A fitted model's guesses for possibly hypothetical materials (not first-principles results):

[ML-r²SCAN+rVV10] Pb2ZnBr6 in P-31m, (0001) surface: IP = 7.08 eV
[ML-DFT (r2SCAN)] Zr2MgGe4 in Cmcm, (010) face: surface energy = 1.01 J m-2
[an ML model of a dielectric-dependent hybrid + spin-orbit coupling] KTaxNb1−xO3 (x = 0.5)/PbSnO3, (001) orientation, at the in-plane lattice constant of KTaO3 (remark: this method failed a lab check): valence-band edge of KTa0.5Nb0.5O3 above that of PbSnO3 = -0.50 eV
[ML-hybrid DFT (HSE06)] GaTa2O6 in C222_1: total (electronic + ionic) dielectric constant = 40.6
[ML-HSE06 + spin-orbit coupling] InAs/In0.75Al0.25As0.875P0.125, (001) orientation, at the in-plane lattice constant of MgSe0.3125Te0.6875 (remark: this method failed a lab check): conduction-band edge of In0.75Al0.25As0.875P0.125 above that of InAs = 0.38 eV
[ML-hybrid DFT (HSE06)] V4SiC2S in P-6m2: predicted electronic band gap = 0.00 eV
[ML-r²SCAN+rVV10 with HSE06 band edges] Fm-3m Ir(100) on a Pnnm RuAs2(010) substrate (remark: this method failed a lab check): electron barrier height = 0.05 eV
[ML-HSE06 + spin-orbit coupling] GaAs1−xSbx (x = 0.5625)/ZnxCd1−xS (x = 0.125), (110) orientation, at the in-plane lattice constant of Ge (remark: this method failed a lab check): valence-band edge of GaAs0.4375Sb0.5625 above that of Zn0.125Cd0.875S = 2.03 eV
[an ML model of a dielectric-dependent hybrid + spin-orbit coupling] β-AlInxGa1−xO3 (x = 0.25)/β-Al0.25In0.5Ga1.25O3, (001) orientation, at the in-plane lattice constant of β-Ga2O3 (remark: this method failed a lab check): valence-band edge of β-AlIn0.25Ga0.75O3 above that of β-Al0.25In0.5Ga1.25O3 = -0.33 eV
[ML-r²SCAN+rVV10 with HSE06 band edges] PdGeS3 in C2/m, P replacing S (remark: further charges may be stable): (0/-) charge transition level above the VBM = 1.14 eV
[ML-DFT (r2SCAN)] amorphous SiO2/HfO2 with an oxide layer of 50% Ge and 50% Zr (remark: a learned potential made the glass; this method failed a lab check; the HfO2 is largely crystalline): threshold voltage shift = -0.083 V
[ML-DFT (r2SCAN)] Os3Si7 in Im-3m, (110) face: WF = 4.71 eV
[ML-r²SCAN+rVV10] Fe2Se in P4/nmm, (001) face: WF = 4.42 eV
[ML-DFT (r2SCAN)] a-SiO2/a-HfO2 interface with Sr–Nb oxide interlayer (cation ratio 75:25) (remark: a learned potential made the glass; this method failed a lab check; the HfO2 is largely crystalline): threshold voltage shift = -0.963 V
[ML-DFT (r2SCAN)] K2CsTlMo3O12 in P2_1: bulk modulus B0 = 25.5 GPa
[ML-r²SCAN+rVV10] Tl2Ti3Se6 in C2/m: orientation-averaged linear expansion coefficient α(300 K) = 18.8 ppm/K
[ML-r²SCAN+rVV10] Ni(111) on a TiO2-terminated BaTiO3(001) (cubic perovskite type) substrate (remark: this method failed a lab check): reversible work per unit area to separate the interface into two free surfaces = 1.78 J m-2
[an ML model of a learned potential] amorphous Ge24As15Sb15S46 (at.%): ρ_mass = 3.79 g/cm³
[ML-DFT (r2SCAN)] PdSc2O4 in P-1: elastic shear modulus = 61 GPa
[ML-r²SCAN+rVV10 with HSE06 band edges] W(110) on a KCl(001) (rock salt type) substrate: electron barrier height = 2.47 eV
[ML-DFT (r2SCAN)] MgZr8Ti3Co2Se2S8 in P3m1, (0001) face: surface energy = 0.66 J m-2
[ML-DFT (r2SCAN)] La3Au4Si7 in C2/m: elastic shear modulus = 52 GPa
[ML-DD-RSH-CAM] InSbO4 in P21/c, Fe on In's site (remark: further charges may be stable): (0/-) charge transition level above the VBM = 3.50 eV
[ML-DFT (r2SCAN)] WP (tungsten monophosphide) in I4_1md: bulk modulus B0 = 251 GPa